Surrogate-model predictions

Ru$_{7}$B$_{3}$ (10$\bar{1}$0) on top of terbium (10$\bar{1}$0) by ML-r2SCAN+rVV10 => work of separation 4.59 J/m2